Estimates, from a fitted model

For each compound: ML-estimated electron effective mass [m_e]; ML-estimated band gap [eV]; ML-estimated bulk modulus K [GPa]; ML-estimated enthalpy of formation [eV/atom]; ML-estimated high-frequency permittivity
Cd0.2875Ni0.8625In1.7Sn0.15O4 [Fd-3m]: 0.27 2.97 174 -1.7 4.21
SbH3WS7: 1.0 2.00 14.7 -0.29 5.8
CdInHO3: 0.26 3.29 114 -1.5 3.88
Sn0.997Te0.2S0.8: 0.24 0.84 36.3 -0.45 17.5
CdIn1.9Sb0.1S4: 0.18 2.38 74 -0.76 6.2
Ce2Zn9Ge3As6P6: 1.3 0.78 73 -0.49 12.2
Na3SmSb2: 0.39 0.73 32.3 -0.76 10.0
chalcopyrite manganese germanium diarsenide: 0.41 0.90 59 -0.18 12.6
Nd2HfTe5: 0.33 0.30 57 -1.4 13.7
InBAs2: 0.11 1.01 91 -0.03 11.8
Cd3N2: 0.048 0.41 112 0.25 10.4
chalcopyrite MgSnP2: 0.17 1.93 63 -0.42 7.9
Cd3Ga2Se6: 0.14 2.03 40.2 -0.71 6.4
PrZn3FeO6: 4.1 2.23 141 -2.2 4.38
lutetium(III) telluride (Lu2Te3): 0.38 1.22 39.4 -1.5 9.1
Si0.9Sn0.1P: 0.49 1.55 41.6 -0.25 10.0